{"compound": "amorphous Ge45As19S26Se10", "method": "ML-r²SCAN", "remark": "a learned potential made the glass", "static dielectric constant": 17.8}
{"compound": "La₃SbO₃", "space_group": "C2/m", "system": "point defect Mg_La, in the growth limit that most favours this defect", "method": "ML-r2SCAN with HSE06 band edges", "remark": "further charges may be stable", "formation energy with Fermi level in mid gap [eV]": 0.48}
{"compound": "(10-11) W₂N surface", "space_group": "P-31m", "method": "ML-r²SCAN", "work function [eV]": 4.26}
{"compound": "Ti-terminated Ti₅Si₃ (0001)/Sb (0001) interface", "method": "ML-r2SCAN+rVV10", "remark": "this method failed a lab check", "work of separation [J/m²]": 1.94}
{"compound": "(0 0 1) Rb₃CuO₂F₂ surface", "space_group": "Immm", "method": "ML-r2SCAN+rVV10", "ionization energy [eV]": 2.70}
{"compound": "BaZnV2O7", "space_group": "P21/c", "system": "Nb on Ba's site, in the growth that favours it most", "method": "ML-r2SCAN with HSE06 band edges", "remark": "further charges may be stable", "formation energy with Fermi level in mid gap [eV]": 1.61}
{"compound": "V", "space_group": "Pm-3n", "system": "Mo in dilute solid solution", "method": "ML-r²SCAN", "heat of solution from its element [eV]": 0.01}
{"compound": "Er₅Ga₃/ZnO (0001) interface", "method": "ML-r²SCAN", "interface energy [J/m²]": -5.91}
{"compound": "Fm-3m TbN(100) on Amm2 BaTiO3(010), fit 2", "method": "ML-r2SCAN+rVV10 with HSE06 band edges", "remark": "4f levels left out", "valence offset (film less substrate) [eV]": 2.95}
{"compound": "Al₂Ge₂O₇ (100) [C2/c] on a MgTiO₃ (01-12) [R-3] substrate, fit 2", "method": "ML-r2SCAN+rVV10 with HSE06 band edges", "valence offset (film less substrate) [eV]": 0.06}
{"compound": "CuAl on O-terminated diamond(110)", "method": "ML-r²SCAN", "interface energy [J/m²]": -2.93}
{"compound": "melt-quenched amorphous (SiO₂)₀.₅₂₄(Al₂O₃)₀.₁₉(HfO₂)₀.₂₈₆", "method": "ML-r2SCAN with HSE06's shift", "remark": "a learned potential made the glass; this method failed a lab check", "predicted Tauc gap [eV]": 6.13}
{"compound": "V2AuAl", "space_group": "P4/mmm", "method": "ML-r²SCAN", "energy of formation [eV/atom]": -0.34}
{"compound": "(1 0 1) ReNiBi₆Mo surface", "space_group": "P4₂mc", "method": "ML-r²SCAN", "work function [eV]": 4.12}
{"compound": "(1 0 -1) Sr₂SO₅ surface", "space_group": "C2/c", "system": "from the bulk band edges", "method": "ML-HSE", "ionization energy [eV]": 6.65}
{"compound": "Li₂MnTiO₄", "space_group": "Pna2₁", "method": "ML-r²SCAN", "predicted band gap [eV]": 2.57}
{"compound": "ordered CuGe₀.₅Sn₀.₅", "space_group": "Amm2", "method": "ML-r²SCAN", "plasma frequency [eV]": 7.56}
{"compound": "AgMnGaSe₃", "space_group": "I-42d", "method": "ML-r2SCAN+rVV10", "shear modulus [GPa]": 15.3}
{"compound": "amorphous Ge54Se46", "method": "ML-r2SCAN with HSE06's shift", "remark": "a learned potential made the glass; this method failed a lab check", "predicted Tauc gap [eV]": 0.69}
{"compound": "Mg₂PtSnO₆", "space_group": "P2₁/c", "system": "point defect Pt_Sn", "method": "ML-r2SCAN with HSE06 band edges", "remark": "further charges may be stable", "transition level above valence band (+1/0) [eV]": 0.42}
{"compound": "monolayer WSi2N4 on TiN(100)", "method": "ML-r2SCAN+rVV10", "unrelaxed work of separation [J/m²]": 0.46}
{"compound": "Hf₅Ti₂N₈", "space_group": "C2/m", "method": "ML-r²SCAN", "shear modulus [GPa]": 172}
{"compound": "junction between MgS₁₋ₓTeₓ (x = 0.125) and Ge, coherently strained to (001)-oriented AlAs₀.₈₁₂₅Sb₀.₁₈₇₅", "method": "ML-HSE06 with spin–orbit coupling", "remark": "this method failed a lab check", "electron barrier from the first layer into the second [eV]": -0.60}
{"compound": "Ca₆Sb₂AsP", "space_group": "P2₁/c", "system": "point defect Yb_Ca, in the growth limit that most favours this defect", "method": "ML-r2SCAN+rVV10 with HSE06 band edges", "remark": "further charges may be stable", "formation energy with Fermi level in mid gap [eV]": 0.37}
{"compound": "Pb₂CdS₃", "space_group": "P3m1", "method": "ML-r2SCAN+rVV10", "remark": "without LO-TO splitting", "top optical phonon [cm-1]": 249}
{"compound": "(1 0 -1) Al₂GeSe₅ surface", "space_group": "C2/c", "method": "ML-r²SCAN", "ionization energy [eV]": 6.06}
{"compound": "RaSrCa₄HfSn₅O₁₈", "space_group": "F-43m", "method": "ML-r²SCAN", "mean electron mass [m_e]": 0.33}
{"compound": "(0 1 0) Ba₃Mg₅Mn₈O₂₄ surface", "space_group": "Pmc2₁", "method": "ML-r²SCAN", "ionization energy [eV]": 5.07}
{"compound": "junction between Ge and AlₓGa₁₋ₓAs (x = 0.125), coherently strained to (110)-oriented Si₀.₀₃Ge₀.₉₇", "method": "ML-HSE06 with spin–orbit coupling", "remark": "this method failed a lab check", "hole barrier from the first layer into the second [eV]": 0.67}
{"compound": "MgMoN₂", "space_group": "P6₃/mmc", "system": "point defect Gaᵢ", "method": "ML-DD-RSH-CAM", "remark": "further charges may be stable", "transition level above valence band (+1/0) [eV]": 1.20}
{"compound": "a-SiO₂/(W,Ca)Ox/a-HfO₂ (W:Ca = 75:25 in the interlayer)", "method": "ML-r²SCAN", "remark": "a learned potential made the glass; this method failed a lab check; the HfO2 is largely crystalline", "threshold shift [V]": -0.373}
{"compound": "SnGeMoO₆", "space_group": "P4₂nm", "method": "ML-r²SCAN", "remark": "without LO-TO splitting", "top optical phonon [cm-1]": 791}